Machine-learning estimates, not calculations

Within ML-estimated r2SCAN+rVV10, P4/mbm Hf3Ge2(100) on P-3m1 SrMg2N2(10-11) (remark: this method failed a lab check: work of separation) is found to have a work of separation of 2.19 J/m².